Estimated by a model fitted to DFT

{"formula": "theta-Al2O3", "sg": "C2/m", "case": "nearest-neighbour configuration of Ti at a site normally held by Al and the Te-on-O substitution", "xc": "ML-HSE06", "stabilization energy of the pair in Te_O(0) + Ti_Al(+1) → Te_O–Ti_Al(+1) [eV]": 0.57}
{"formula": "CdTe", "sg": "F-43m", "case": "Re migration by the vacancy mechanism, zinc-blende, on Cd's site, paired with a vacancy of Cd, charge +1", "xc": "estimated HSE06", "migration barrier [eV]": 1.85}
{"formula": "ZnO", "sg": "P63mc", "case": "Zn-site Y with an adjacent Zn vacancy [-1], wurtzite", "xc": "ML-estimated r2SCAN", "diffusion barrier [eV]": 1.28}
{"formula": "α-quartz GeO2", "sg": "P3121", "case": "Nb on Ge's site next to Sn on Ge's site", "xc": "ML-estimated HSE06", "remark": "shallow levels aren't counted", "+1/0 transition level relative to the CBM (downward) [eV]": 0.94}
{"formula": "Hf0.5Zr0.5O2 in hafnia's polar orthorhombic form, with Hf and Zr in alternate (001) planes", "case": "nearest-neighbor pair of sodium at a hafnium site and a N_O substitution", "xc": "surrogate HSE06", "remark": "shallow levels aren't counted", "E(0/-1) − E_VBM [eV]": 2.48}
{"formula": "ZnS", "case": "interstitial Si in charge state +2, zinc-blende", "xc": "estimated HSE06", "migration enthalpy [eV]": 0.93}
{"formula": "HfO2", "case": "In interstitial, q = +1, monoclinic", "xc": "surrogate r2SCAN", "kinetic barrier to long-range diffusion [eV]": 2.22}
{"formula": "4H-SiC", "case": "first-neighbour pair formed by one Cl atom in place of a host C atom and an extra Mn atom between lattice sites", "xc": "ML-estimated HSE06", "complex binding energy with E_F at the conduction band's bottom [eV]": 1.36}